Estimates, from a fitted model

compound | ML-estimated melting point [K]
cobalt germanide Co3Ge is 1351
Cr2Fe0.92SeS3 is 1535
sodium bismuth selenide Na3BiSe3 is 966
Tb-Ga-Rh compound Tb26Ga9Rh8 is 1241
AgCr(NaSe3)2 is 856
cobalt telluride Co3Te4 is 1141
lutetium silicide LuSi3 is 1389
potassium lanthanum iodide K3LaI6 is 825
Ir4H4Cu is 1081
Mn-Hg compound MnHg2 is 833
cerium zinc tin phosphide Ce3Zn3Sn3P10 is 1290
Cu0.72Zn0.28Cr2S4 is 1549
lanthanum praseodymium carbide La1.85Pr0.15C2.566 is 1847
europium fluoride Eu2F3 is 1487
cadmium mercury iodide Cd0.08Hg0.92I2 is 553
Li-Bi compound Li2Bi is 932
Tl2Sn(PS3)2 is 817
nickel vanadium silicide NiVSi3 is 1494
La2Ag4S9Ge2 is 1247
lithium aluminum bromide LiAlBr4 is 498
holmium rhodium oxide HoRhO3 is 2049
Ti2Te is 1870
SrAs2O6 is 1532
ErTlSnSe4 is 1097